## monoclinic ZnH$_{2}$S$_{2}$O$_{8}$ (space group P2$_{1}$/c, no. 14)
ML-r²SCAN results
shear modulus: 22.2 GPa

## triclinic In$_{4}$Sc$_{3}$La$_{3}$Te$_{12}$ (space group P1, no. 1)
ML-r2SCAN+rVV10 results
shear modulus: 20.9 GPa